Surrogate-model predictions

crystal, functional, remark, result
film of L21 Co2MnAl(110) on tetragonal Ba2SnO4(001), ML-r2SCAN+rVV10, this method failed a lab check: work of separation, work of interfacial separation 0.97 J m-2
film of tetragonal TiH2(101) on tetragonal ZnCN2(110), ML-r2SCAN+rVV10, this method failed a lab check: work of separation, work of interfacial separation 0.77 J m-2
film of hexagonal LaZn5(11-21) on tetragonal Nb4N5(001), ML-r2SCAN+rVV10, -, work of interfacial separation 2.15 J m-2
film of hexagonal NbAu2(10-10) on tetragonal CuBSe2(103), ML-r2SCAN+rVV10, this method failed a lab check: work of separation, work of interfacial separation 2.5 J m-2
film of orthorhombic IrGe(001) on cubic HoTe(100), ML-r2SCAN+rVV10, -, work of interfacial separation 1.8 J m-2
Pbcn W2C(101) on R-3m Bi(0001), ML-r2SCAN+rVV10, -, work of interfacial separation 2.24 J m-2
Li(110)/PdCoO2(01−12) stack, ML-r2SCAN+rVV10, "this method has passed no lab check, and failed one on pairs that react", work of separation (WoS) 2.59 J m-2
film of cubic CsF(100) on cubic ZnS(110), ML-r2SCAN+rVV10, -, work of interfacial separation 0.23 J m-2
film of C49 ZrSi2(001) on perovskite GdGaO3(001), ML-r2SCAN+rVV10, this method failed a lab check: work of separation, work of interfacial separation 1.54 J m-2
film of perovskite GdGaO3(001) on cubic BaF2(111), ML-r2SCAN+rVV10, -, work of interfacial separation 1.2 J m-2
film of cubic Sr3SnO(100) on pyrite-type PtAs2(100), ML-r2SCAN+rVV10, this method failed a lab check: work of separation, work of interfacial separation 1.77 J m-2
film of hexagonal Zr3Al3C5(0001) on hexagonal Be(10-10), ML-r2SCAN+rVV10, -, work of interfacial separation 2.63 J m-2